Values estimated by a neural network for real and hypothetical materials

compound; space group; system; functional; remark; result
interface of CdMgTe (Cd content 81.25%) with HgCdTe (Hg content 37.5%) grown on Cd₀.₅Mg₀.₅Te(001); -; -; ML-HSE06 with spin–orbit coupling; this method failed a lab check; VBM of Cd₀.₈₁₂₅Mg₀.₁₈₇₅Te relative to Hg₀.₃₇₅Cd₀.₆₂₅Te -0.32 eV
CSnS₄; I4₁/a; -; ML-DFT (r2SCAN); -; hole mass 1.89 m0
SrSnP₂O₈; C2/m; -; ML-r2SCAN+rVV10; -; shear elastic modulus 50 GPa
Li3GaP2; Cmce; (100) surface, from the bulk band edges; ML-DFT (r2SCAN); -; ionization energy 4.23 eV
BaO; P3₂21; -; ML-r2SCAN+rVV10; -; isotopically pure average lattice thermal conductivity at 300 K (r2SCAN, BTE) 2.29 W/mK
antimony(0001)–WSSe monolayer (S side down) interface; -; -; ML-r2SCAN+rVV10 with HSE06 band edges; this method failed a lab check; n-type Schottky barrier height 0.26 eV
Au(111) on MgF2(100) (rutile structure); -; -; ML-r2SCAN+rVV10 with HSE06 band edges; -; n-type Schottky barrier height 3.25 eV
Zr; P6₃/mmc; isolated Te impurity; ML-DFT (r2SCAN); -; heat of solution with respect to the pure elemental solute -1.09 eV
Pt₃YSi (110); P4mm; -; ML-DFT (r2SCAN); -; specific surface energy 1.56 J/m²
a-Ti₀.₇₈Al₀.₂₂O₁.₈₉; -; -; ML-DFT (r2SCAN); a learned potential made the glass; total dielectric constant (electronic + ionic) 24.8
LiZnSnO₄H; P2₁; -; ML-hybrid DFT (HSE06); -; estimated band gap 3.80 eV
Cu(H) alloy at 750 K; -; -; ML-DFT (r2SCAN); -; ΔG_seg (bulk → GB) -0.20 eV
TaZn₂LaN₄; P3₁21; temperature: 300; ML-DFT (r2SCAN); -; isotopically pure average lattice thermal conductivity at 300 K (r2SCAN, BTE) 2.91 W/mK
Ge₂V₃PF₂₄; R32; -; ML-GW (G₀W₀@r2SCAN); -; estimated band gap 5.49 eV
Pt3Cd2; P4/m; (110) surface; ML-DFT (r2SCAN); -; specific surface energy 1.32 J/m²
CsCa(CO3)2; C2/c; (100) surface; ML-DFT (r2SCAN); -; vacuum work function 5.91 eV
FeGaIn₃Sc₃O₁₂; P4₂/m; at a temperature of 300 K; ML-DFT (r2SCAN); -; κL (isotopically pure) 6.6 W/mK
amorphous As13Se74S13; -; -; ML-DFT (r2SCAN); a learned potential made the glass; total dielectric constant (electronic + ionic) 8.3
Sr0.5Pb0.5TiO3/KTa0.25Nb0.75O3 on NdGaO3(001); -; -; an ML model of a dielectric-dependent hybrid with spin–orbit coupling; this method failed a lab check; CBM of KTa₀.₂₅Nb₀.₇₅O₃ relative to Sr₀.₅Pb₀.₅TiO₃ -0.63 eV
K7O2Br3; I4/mmm; Tm on K's site, in the growth that favours it most; ML-r2SCAN+rVV10 with HSE06 band edges; further charges may be stable; defect formation enthalpy with the Fermi energy at midgap 3.39 eV
cobalt aluminate (110) [Fd3̄m] covered by HoTl(100) [Pm3̄m]; -; -; ML-r2SCAN+rVV10 with HSE06 band edges; "this method failed a lab check; 4f levels left out"; n-type Schottky barrier height 2.37 eV
amorphous CaHfO3 on InP; -; -; ML-r2SCAN with hybrid band edges; "a learned potential made the glass; this method failed a lab check"; CBM of CaHfO₃ relative to InP 2.65 eV
CaCe₂Rb₂S₆; Fmm2; -; ML-r2SCAN+rVV10; -; estimated band gap 1.38 eV
VSr₂O₃N; Pnma; -; ML-r2SCAN+rVV10; -; formation energy per atom -2.72 eV atom⁻¹
monolayer Sb2Te3 on NiSi2(111); -; -; ML-r2SCAN+rVV10 with HSE06 band edges; this method failed a lab check; n-type Schottky barrier height -0.16 eV
rhodium(001)/hafnium germanate (112); -; -; ML-r2SCAN+rVV10 with HSE06 band edges; -; n-type Schottky barrier height 3.02 eV
Os₂Mo₂N; P6₃/mmc; -; ML-DFT (r2SCAN); -; shear elastic modulus 204 GPa
As₂₉Ga₇Ti₆₄ metallic glass; -; -; ML-r2SCAN+rVV10; a learned potential made the glass; elastic modulus 128 GPa
Li3Ag2AuGa6O12; C2/m; Zn on Ga's site; an ML model of the study of a defect (r2SCAN, against HSE06's band edges); further charges may be stable; defect formation energy for a midgap Fermi level, minimized over the allowed atomic chemical potentials -0.21 eV
Cd₂Si₂AsP₃; C2; Dy_Cd; ML-hybrid DFT (HSE06); "further charges may be stable; 4f levels left out"; (+1/0) level relative to the valence band maximum 1.82 eV
a-Si₀.₅₈Ti₀.₂Li₀.₁₆W₀.₀₆O₁.₈₂; -; -; ML-r2SCAN+rVV10; a learned potential made the glass; elastic modulus 64 GPa
CdAu2SnSe4; C2/c; at 300 K; ML-DFT (r2SCAN); -; κL (isotopically pure) 1.22 W/mK